Surrogate-model predictions

crystal	space group	case	theory	migration barrier [eV]
bulk 2H-Se$_2$W	-	Ni interstitial migration, charge state +1	ML-HSE	0.82
bixbyite O$_3$Sc$_2$	-	V$_{Sc}$-mediated Cu$_{Sc}$ diffusion, charge state -5	surrogate r²SCAN	2.06
diamond-cubic C	-	V$_{C}$-mediated O$_{C}$ diffusion, charge state -1	ML-r²SCAN	5.48
zinc-blende TeZn	-	Fe interstitial migration, charge state +3	estimated HSE	0.82
ZrO2	P21/c	Al migration by the interstitial mechanism, monoclinic, charge +1	ML-estimated r²SCAN	2.5
zinc-blende AsGa	-	P interstitial migration, charge state 0	ML-r²SCAN	0.73
orthorhombic F$_3$Y	-	Cu interstitial migration, charge state +1	surrogate r²SCAN	0.91
diamond-cubic Ge	-	Co interstitial migration, charge state +3	estimated r²SCAN	0.71
SiC	F-43m	W migration by the interstitial mechanism, 3C, charge 0	surrogate HSE	2.3
wurtzite BeO	-	vanadium interstitial migration, charge state +2	surrogate r²SCAN	2.09
θ-Al$_2$O$_3$	-	V$_{O}$-mediated Br$_{O}$ diffusion, charge state +1	ML-predicted r²SCAN	4.19
zinc-blende SeZn	-	P interstitial migration, charge state 0	estimated HSE	0.68